Machine-learning estimates, not calculations

crystal	theory	remark	result
P63/mmc Cr2AlC(0001) on R-3m Pt3Te4(0001)	surrogate r2SCAN+rVV10	-	work of separation per unit area 2.52 J/m2
P63/mmc BaAgP(10-10) on I41/amd ZrSiO4(110)	surrogate r2SCAN+rVV10	-	work of separation per unit area 0.37 J/m2
Nb2GaC(0001)/Li(111) interface	surrogate r2SCAN+rVV10	-	work of separation per unit area 2.11 J/m2
Y2SiO5(−111) (X2 oxyorthosilicate structure)/Cu(001) interface	surrogate r2SCAN+rVV10	this method failed a lab check: a work of adhesion's change between two substrates	interface separation energy 1.06 J/m2
TaO2(110)/MgTe2O5(010) interface	surrogate r2SCAN+rVV10	this method failed a lab check: work of separation	work of separation per unit area 1.47 J/m2
IrO2(100)/YScO3(100) interface	surrogate r2SCAN+rVV10	this method failed a lab check: work of separation	work of separation per unit area 2.95 J/m2
MnBi(10-10)/Ir3Ge7(100) interface	surrogate r2SCAN+rVV10	-	work of separation per unit area 1.45 J/m2
Fm-3m TbTe(100) on F-43m ZnTe(100)	surrogate r2SCAN+rVV10	this method failed a lab check: work of separation	work of separation per unit area 0.93 J/m2
CuAu3(110)/cubic CdS(110) interface	surrogate r2SCAN+rVV10	this method failed a lab check: work of separation	work of separation per unit area 1.34 J/m2
Ca(111) on SrSnO3(001) (orthorhombic perovskite structure)	surrogate r2SCAN+rVV10	this method failed a lab check: a work of adhesion's change between two substrates	interface separation energy 3.34 J/m2
LuPd(100)/BiGaO3(001) interface	surrogate r2SCAN+rVV10	this method failed a lab check: work of separation	work of separation per unit area 2.75 J/m2
Fm-3m ZrB12(110) on Ama2 Sr2SnS4(010)	surrogate r2SCAN+rVV10	this method failed a lab check: work of separation	work of separation per unit area 1.19 J/m2